Surrogate-model predictions for real and hypothetical materials.

Compound  Symmetry  Functional  Remark  Result
amorphous silicon aluminum oxynitride (Al/(Si+Al) = 0.41, N/(N+O) = 0.3)  -  ML-r²SCAN  a learned potential made the glass  static dielectric constant 7.0
LaYScAlO₆  P1̄, triclinic  ML-r²SCAN  -  G 98 GPa